ML estimates for known or invented materials

ML-r²SCAN+rVV10 run on Ca3Ti2O7 (100)/ZrSiO4 (110) stack (remark: this method failed a lab check) finished: work of separation = 0.99 J/m²
ML-r²SCAN+rVV10 run on Cu3Al (021)/hexagonal MoTe2 (0001) stack (remark: this method failed a lab check) finished: work of separation = 0.74 J/m²